At the ML-r2SCAN+rVV10 with HSE06 band edges level, Re(0001) on Bi2O3(010) (bismite structure) shows an n-type Schottky barrier of 1.1 eV.
At the ML-r2SCAN+rVV10 level, bilayer MgMoTeO6 (remark: this method failed a lab check) shows an energy per unit area required to separate the layers of 0.51 J/m².